Machine-learning estimates (not simulated directly):

Q: What does ML-r2SCAN with HSE06's shift give for amorphous Sr91Ti9 oxide (remark: a learned potential made the glass; this method failed a lab check)?
A: The predicted optical band gap (Tauc) is 3.91 eV.

Task: estimate the ML-HSE result for Al19SbO30 (space group P1).
Answer: predicted band gap E_g 4.25 eV

Task: estimate the ML-r²SCAN result for a neutral Ca vacancy in CaPtAs (space group P-6m2) (Ca-rich).
Answer: energy of formation 4.26 eV

Task: estimate the ML-r2SCAN+U result for the (101) surface of VBrF2 (space group P4/mmm).
Answer: surface energy per unit area 0.30 J/m²

Q: What does ML-r²SCAN give for Ti2SnRu2O7(TeO4)3 (space group P2/c)?
A: The bulk elastic modulus is 111 GPa.

Q: What does ML-r2SCAN+rVV10 with HSE06 band edges give for MgSb2O6(101) on a MgV2O6(001) substrate?
A: The ΔE_v (MgSb2O6 relative to MgV2O6) is 0.05 eV.

Q: What does ML-r2SCAN+rVV10 with HSE06 band edges give for the Ag(110)/SnSb2Te4(0001) interface (remark: this method failed a lab check)?
A: The electron injection barrier is -0.23 eV.

Q: What does ML-HSE give for the (001) surface of Nd5Y5Te9S6 (space group I-4) (from the bulk band edges) (remark: 4f levels left out)?
A: The valence band maximum below the vacuum level is 5.48 eV.

Task: estimate the ML-HSE06 + SOC result for In0.375Al0.125Ga0.5As0.375Sb0.625/In0.25Al0.75As0.3125Sb0.6875 on GaSb(001) (remark: this method failed a lab check).
Answer: ΔE_c (In0.25Al0.75As0.3125Sb0.6875 relative to In0.375Al0.125Ga0.5As0.375Sb0.625) 0.70 eV

Task: estimate the ML-r2SCAN+rVV10 with HSE06 band edges result for CuAu(101) bonded to LaAlO3(10−14) (rhombohedral perovskite structure).
Answer: electron injection barrier 1.84 eV

Q: What does ML-r2SCAN with HSE06's shift give for amorphous (TiO2)0.37(SnO2)0.35(CaO)0.28 (remark: a learned potential made the glass; this method failed a lab check)?
A: The predicted optical band gap (Tauc) is 4.15 eV.

Task: estimate the ML-r2SCAN+rVV10 result for monolayer MoSSe (Se side down) on VS2.
Answer: unrelaxed W_sep 0.35 J/m²

Task: estimate the ML-GGA-PBEsol result for the Ta-V-Zn-Pd compound Ta4V3ZnPd12 (space group Amm2).
Answer: bulk elastic modulus 219 GPa

Q: What does ML-HSE06 with spin-orbit coupling where it matters, averaged at 300 K, over all directions give for Li2SnGeS4 (space group Cm)?
A: The ⟨m_h*⟩ (HSE06) is 0.71 m_0.

Task: estimate the ML-r2SCAN+rVV10 result for amorphous Si0.46La0.4Ca0.14O1.207N0.302 (remark: a learned potential made the glass).
Answer: Young's modulus of elasticity 86 GPa

Q: What does ML-r²SCAN give for the titanium aluminum boride Ti2AlB6 (space group P4/mmm)?
A: The room-temperature resistivity is 12.7 μΩ-cm.

Task: estimate the ML-r2SCAN+rVV10 result for a film of NdGa2(10-12) on PbSe(100) (remark: this method failed a lab check).
Answer: interfacial work of separation 1.48 J/m²

Q: What does ML-r2SCAN+rVV10 give for MoSe2 monolayer/PdTe2?
A: The unrelaxed W_sep is 0.29 J/m².

Q: What does ML-r²SCAN give for aluminum dissolved at low concentration in body-centered cubic molybdenum?
A: The ΔH_sol (elemental solute reference) is -0.65 eV.

Task: estimate the ML-r²SCAN result for amorphous (SnO2)0.61(GeO2)0.29(WO3)0.1 (remark: a learned potential made the glass).
Answer: static dielectric constant ε_0 12.3

Q: What does ML-r²SCAN give for Ag2MgSnSe4 (space group Pc) (remark: without LO-TO splitting)?
A: The top zone-centre optical mode is 282 cm^-1.

Task: estimate the ML-r2SCAN+rVV10 result for Ag(001) bonded to Sr2TiO4(001) (K2NiF4 structure) (remark: this method failed a lab check).
Answer: interfacial work of separation 0.75 J/m²

Q: What does ML-HSE give for the cesium strontium calcium hydride Cs2SrCaH6 (space group R-3m)?
A: The ε_∞ is 3.07.

Q: What does ML-r²SCAN give for the cesium tantalum vanadium oxide Cs2Ta3VO11 (space group R3)?
A: The rigidity modulus is 51 GPa.

Q: What does ML-r²SCAN give for the amorphous SiO2/HfO2 interface modified by an oxide layer of 75 at.% Ge and 25 at.% Ga on a cation basis (remark: a learned potential made the glass; this method failed a lab check; the HfO2 is largely crystalline)?
A: The gate threshold voltage shift is -0.006 V.

Task: estimate the ML-r²SCAN result for SrPtAg (space group Pmc21).
Answer: bulk elastic modulus 71 GPa

Task: estimate the ML-r2SCAN+rVV10 with HSE06 band edges result for Y(0001) bonded to In2O3(0001) (corundum structure).
Answer: electron injection barrier -0.67 eV

Task: estimate the ML-r2SCAN with HSE06 band edges result for the Hf2Cu/4H-SiC(000-1) interface (remark: this method failed a lab check).
Answer: electron injection barrier 1.00 eV

Q: What does ML-r²SCAN give for the (101) surface of Mg3IrZn2 (space group P2/m)?
A: The Cl adsorption energy (r2SCAN) is -2.18 eV.

Task: estimate the ML-r2SCAN+rVV10 result for a film of TaSb2(20-1) on Te2O5(10-1) (remark: this method failed a lab check).
Answer: interfacial work of separation 1.48 J/m²

Q: What does ML-r²SCAN give for Al4Si3O12 (space group I-42d)?
A: The predicted band gap E_g is 5.96 eV.

Task: estimate the ML-RPBE result for the (121) surface of calcium copper silicide Ca2Cu5Si3 (space group Ibam).
Answer: DFT (RPBE) adsorption energy for H* -0.35 eV